Q: What does ML-DFT-r2SCAN give for tetragonal NdPdGa2 (space group No. 129)?
A: The DOS(EF) is 0.54 per eV per atom.